Estimated by a model fitted to DFT

bixbyite Sc2O3, interstitial Cr next to interstitial Mn
functional: ML-estimated HSE06
remark: shallow levels aren't counted
transition level above valence band (+1/0): 4.25 eV

wurtzite AlN, substitutional Si on the Al site adjacent to the Na interstitial
functional: ML-predicted HSE06
remark: shallow levels aren't counted
thermodynamic +2/0 level above the valence band: 4.53 eV

baddeleyite-type HfO2, Re on the Hf site beside a Ca atom occupying a Hf site
functional: ML-estimated HSE06
remark: shallow levels aren't counted
(0/-1) level measured from the valence band maximum: 3.05 eV

bulk hexagonal BN, Cl on N's site next to F on N's site
functional: ML-predicted HSE06
remark: shallow levels aren't counted
+4/+2 thermodynamic level (from VBM): 1.05 eV

zinc-blende ZnS, Cl on S's site next to Ge on Zn's site
functional: surrogate HSE06
remark: shallow levels aren't counted
+3/+1 level, VBM-referenced: 0.88 eV

sapphire (Al2O3), Cl_i defect as a nearest neighbour of one Ga atom in place of a host Al atom
functional: surrogate HSE06
remark: shallow levels aren't counted
0/-1 level relative to the VBM: 4.43 eV

diamond cubic Si, first-neighbour pair formed by substitutional Cd on the Si site and substitutional Sn on the Si site
functional: estimated HSE06
remark: shallow levels aren't counted
location of ε(0/-1) above the valence band edge: 0.62 eV

baddeleyite (ZrO2), As on Zr's site next to interstitial Cu
functional: ML-estimated HSE06
remark: shallow levels aren't counted
location of ε(0/-2) above the valence band edge: 4.24 eV

wurtzite BeO, nearest-neighbor pair of a zirconium atom occupying a beryllium site and lithium substituting for beryllium
functional: estimated HSE06
remark: shallow levels aren't counted
+1/0 thermodynamic level (from VBM): 6.5 eV

molybdenite (MoS2) (P63/mmc), nearest-neighbour pair of substitutional W on the Mo site and Ga occupying one Mo site
functional: ML-predicted HSE06
remark: shallow levels aren't counted
-2/-3 thermodynamic level (from VBM): 1.14 eV

wurtzite GaN (P63mc), single Ni interstitial paired with interstitial N at nearest-neighbour distance
functional: ML-HSE06
remark: shallow levels aren't counted
(+1/0) level measured from the valence band maximum: 1.94 eV

Cu2O (Pn-3m), tungsten in place of one copper atom next to interstitial cobalt
functional: estimated HSE06
remark: shallow levels aren't counted
thermodynamic charge transition level (+1/0) from the valence band: 1.17 eV

bixbyite Y2O3, Ge on Y's site next to S on O's site
functional: ML-estimated HSE06
remark: shallow levels aren't counted
ε(+3/+1) − E_V: 1.54 eV

zircon-type ZrSiO4, substitutional Na on the Si sublattice beside C in place of one Zr atom
functional: ML-HSE06
remark: shallow levels aren't counted
position of the +2/+1 level above the VBM: 0.27 eV

zinc-blende CdTe, complex of I at a Te site and an extra, interstitial Mn atom
functional: ML-HSE06
remark: shallow levels aren't counted
location of ε(+2/+1) above the valence band edge: 0.95 eV

In0.5Ga0.5As, with In and Ga in alternate (001) planes (the real alloy is mostly random), Ba_In-P_As pair
functional: surrogate HSE06
remark: shallow levels aren't counted
transition level above valence band (+1/0): 0.07 eV